a-Ge<sub>9</sub>Se<sub>82</sub>S<sub>9</sub> (at.%); ML-r²SCAN+D3 (remark: a learned potential made the glass); form. energy 0.01 eV atom⁻¹
a-Ge<sub>7</sub>Si<sub>3</sub>As<sub>4</sub>S<sub>86</sub> (at.%); ML-r²SCAN+D3 (remark: a learned potential made the glass); form. energy -0.09 eV atom⁻¹
amorphous Sb12Te11S77; ML-r²SCAN+D3 (remark: a learned potential made the glass); form. energy 0.02 eV atom⁻¹
amorphous Sr40Al31Si29 oxide; ML-r2SCAN meta-GGA (remark: a learned potential made the glass); form. energy -3.18 eV atom⁻¹
amorphous Ta40Si36As24 oxide; ML-r2SCAN meta-GGA (remark: a learned potential made the glass); form. energy -2.72 eV atom⁻¹
a-Ge<sub>31</sub>Si<sub>26</sub>Se<sub>30</sub>S<sub>13</sub> (at.%); ML-r²SCAN+D3 (remark: a learned potential made the glass); form. energy -0.15 eV atom⁻¹
amorphous S49Al41Sc10 oxynitride with 30% N; ML-r2SCAN meta-GGA (remark: a learned potential made the glass); form. energy -2.19 eV atom⁻¹
amorphous Sb54Mg6Se40; ML-r²SCAN+D3 (remark: a learned potential made the glass); form. energy -0.20 eV atom⁻¹
a-Ge<sub>19</sub>As<sub>9</sub>Te<sub>47</sub>S<sub>25</sub> (at.%); ML-r²SCAN+D3 (remark: a learned potential made the glass); form. energy -0.02 eV atom⁻¹
amorphous Ta48Sb46Al6 oxide; ML-r2SCAN meta-GGA (remark: a learned potential made the glass); form. energy -2.38 eV atom⁻¹
a-As<sub>14</sub>Sb<sub>14</sub>Se<sub>72</sub> (at.%); ML-r²SCAN+D3 (remark: a learned potential made the glass); form. energy -0.03 eV atom⁻¹
a-Ge<sub>7</sub>Si<sub>19</sub>S<sub>74</sub> (at.%); ML-r²SCAN+D3 (remark: a learned potential made the glass); form. energy -0.41 eV atom⁻¹
a-Si<sub>0.46</sub>Al<sub>0.44</sub>Sr<sub>0.1</sub>O<sub>1.463</sub>N<sub>0.145</sub>; ML-r2SCAN meta-GGA (remark: a learned potential made the glass); form. energy -2.87 eV atom⁻¹
a-(SiO<sub>2</sub>)<sub>0.765</sub>(La<sub>2</sub>O<sub>3</sub>)<sub>0.235</sub>; ML-r2SCAN meta-GGA (remark: a learned potential made the glass); form. energy -3.25 eV atom⁻¹
a-Si<sub>0.93</sub>Ta<sub>0.07</sub>O<sub>1.609</sub>N<sub>0.284</sub>; ML-r2SCAN meta-GGA (remark: a learned potential made the glass); form. energy -2.56 eV atom⁻¹
a-Si<sub>0.67</sub>Mg<sub>0.33</sub>O<sub>1.364</sub>N<sub>0.204</sub>; ML-r2SCAN meta-GGA (remark: a learned potential made the glass); form. energy -2.64 eV atom⁻¹
a-Ge<sub>42</sub>Si<sub>4</sub>As<sub>28</sub>S<sub>26</sub> (at.%); ML-r²SCAN+D3 (remark: a learned potential made the glass); form. energy -0.05 eV atom⁻¹
Si0.63Mg0.24La0.13O0.85N0.56 glass; ML-r2SCAN meta-GGA (remark: a learned potential made the glass); form. energy -2.25 eV atom⁻¹
a-Si<sub>0.61</sub>Y<sub>0.25</sub>Al<sub>0.14</sub>O<sub>1.572</sub>N<sub>0.155</sub>; ML-r2SCAN meta-GGA (remark: a learned potential made the glass); form. energy -2.97 eV atom⁻¹
amorphous Ga20As24Se56; ML-r²SCAN+D3 (remark: a learned potential made the glass); form. energy -0.29 eV atom⁻¹
a-Al<sub>0.6</sub>Ge<sub>0.4</sub>O<sub>0.997</sub>N<sub>0.469</sub>; ML-r2SCAN meta-GGA (remark: a learned potential made the glass); form. energy -2.12 eV atom⁻¹
amorphous Ge26Ga10S45Se19; ML-r²SCAN+D3 (remark: a learned potential made the glass); form. energy -0.34 eV atom⁻¹
a-Al<sub>0.79</sub>Si<sub>0.21</sub>O<sub>1.465</sub>N<sub>0.093</sub>; ML-r2SCAN meta-GGA (remark: a learned potential made the glass); form. energy -2.94 eV atom⁻¹
a-Si<sub>0.73</sub>Y<sub>0.19</sub>Ti<sub>0.08</sub>O<sub>1.531</sub>N<sub>0.249</sub>; ML-r2SCAN meta-GGA (remark: a learned potential made the glass); form. energy -2.80 eV atom⁻¹